Surrogate-model predictions

Formula; Functional; Remark; Work of separation W_sep [J/m2]
antifluorite Rh2P(100)/cubic ZrO2(110) junction; surrogate r²SCAN+rVV10; this method failed a lab check: work of separation; 1.88
cubic TiPtGe(110)/tetragonal Cu2CdGeSe4(103) junction; surrogate r²SCAN+rVV10; -; 1.79